Rough figures, taken from calculations and perturbed at random.

Note that the approximate r²SCAN+rVV10 with HSE06 band edges conduction band lineup (GaS measured from BiI3) for a GaS/BiI3 heterobilayer is 1.3 eV.
We consider WSTe on Mo0.25W0.75Se2, for which the approximate r²SCAN+rVV10 with HSE06 band edges conduction band lineup (WSTe measured from Mo0.25W0.75Se2) is about 0.90 eV.
Approximate r²SCAN+rVV10 with HSE06 band edges conduction band lineup (Bi2Te2Se measured from SnSe2) for a Bi2Te2Se/SnSe2 heterobilayer: about 0.28 eV.
The predicted conduction band lineup (Mo0.5W0.5S2 measured from WS2) for a Mo0.5W0.5S2/WS2 heterobilayer, using approximate r²SCAN+rVV10 with HSE06 band edges, is about 0.1 eV.
The approximate r²SCAN+rVV10 with HSE06 band edges conduction band lineup (HfS2 measured from MoSi2N4) for a HfS2/MoSi2N4 heterobilayer is about -1.5 eV.
Q: What is the approximate r²SCAN+rVV10 with HSE06 band edges conduction band lineup (MoSSe measured from ZrSe2) for a MoSSe/ZrSe2 heterobilayer? A: about 1.3 eV.
The conduction band lineup (In2Se3-tet measured from Bi2Te3) that approximate r²SCAN+rVV10 with HSE06 band edges assigns to In2Se3-tet on Bi2Te3 is about 1.28 eV.
The approximate r²SCAN+rVV10 with HSE06 band edges data give the conduction band lineup (MoSe2 measured from WS2) for a MoSe2/WS2 heterobilayer as 0.48 eV.
Next is an In2Se3-oct/GeSe heterobilayer (remark: unreliable, as it has next to no gap), where approximate r²SCAN+rVV10 with HSE06 band edges puts the conduction band lineup (In2Se3-oct measured from GeSe) at -2.07 eV.
The approximate r²SCAN+rVV10 with HSE06 band edges prediction for the conduction band lineup (MoO3 measured from HfSe3) of MoO3 on HfSe3 (remark: unreliable, as it has next to no gap) is about -0.42 eV.
Note on a SiH/GaSe heterobilayer: conduction band lineup (SiH measured from GaSe) with approximate r²SCAN+rVV10 with HSE06 band edges is 0.3 eV.
The predicted conduction band lineup (BiOCl measured from InOBr) for a BiOCl/InOBr heterobilayer, using approximate r²SCAN+rVV10 with HSE06 band edges, is about -0.69 eV.
If approximate r²SCAN+rVV10 with HSE06 band edges is used for a GaSe/PtSeTe heterobilayer, the resulting conduction band lineup (GaSe measured from PtSeTe) is 0.55 eV.
Property: conduction band lineup (WSeS measured from Sb2Te3); system: a WSeS/Sb2Te3 heterobilayer; approximate r²SCAN+rVV10 with HSE06 band edges value: 0.73 eV.
Modelling a GeBi2Te4/SnS2 heterobilayer with approximate r²SCAN+rVV10 with HSE06 band edges, one finds that the conduction band lineup (GeBi2Te4 measured from SnS2) is -0.44 eV.
Result for an antimonene/MoS2 heterobilayer, approximate r²SCAN+rVV10 with HSE06 band edges level, conduction band lineup (antimonene measured from MoS2): about 0.73 eV.
The approximate r²SCAN+rVV10 with HSE06 band edges data give the conduction band lineup (SnS measured from MoTeSe) for a SnS/MoTeSe heterobilayer as about 1.80 eV.
